Please note that all values here are machine-learned estimates of the indicated method's results, not actual calculations or measurements. Some random noise has been added.

The ML-estimated HSE06 data give the neutral-interstitial binding energy for F at an interstitial site attached to the AlV complex in Ge as 2.2 eV.
The ML-estimated HSE06 number for the defect binding energy (pair and separate parts all uncharged, positive means bound) of the Ni_Si substitutional defect in the first coordination shell of the Zn_i defect in SiGe is 2.2 eV.
Based on ML-estimated HSE06, the defect-pair binding energy for the nearest-neighbour pair of Na at an interstitial site and Y substituting for Ge in SiGe, ordered as zinc blende (the real alloy is random) (remark: all defects neutral) is estimated at 2.05 eV.
According to ML-estimated HSE06, the defect-pair binding energy for silicon with substitutional Be sitting right next to the Se_Si substitutional defect (remark: all defects neutral) equals 2.8 eV.
Our ML-estimated HSE06 estimate of the interstitial binding energy (relative to the existing neutral cluster and a distant neutral interstitial, positive if bound) for Si (Fd-3m) containing an extra F atom between lattice sites attached to a complex of one vacancy and three Sb on adjoining lattice sites is about 2.7 eV.
ML-estimated HSE06 defect-defect binding energy for a pair of adjacent defects in germanium comprising Al occupying one Ge site and an extra Au atom between lattice sites (remark: all defects neutral): 0.4 eV.
